Formula; Space group; Method; Maximum longitudinal piezoelectric voltage coefficient [mV m/N]
HfTi₂Pt₄Sb₄; I-42m, #121; ML-r2SCAN meta-GGA; 9
SrCa₂InGaN₄; Cm, #8; ML-r2SCAN meta-GGA; 81
Sr(VO)2(AsO4)2; Fdd2; ML-r2SCAN+U and HSE06; 44
Ge₃S₂Se; P3m1, #156; ML-r2SCAN+rVV10 and r2SCAN; 227
Tl₂Mo₃O₉(TeO₃); P6₃, #173; ML-r2SCAN meta-GGA; 189
ZrNb₂V₄O₁₄; P2₁, #4; ML-r2SCAN+U and HSE06; 18
La3Lu13O24; C2; ML-r2SCAN and HSE06; 6
BeGa₄S₇; Imm2, #44; ML-r2SCAN meta-GGA; 31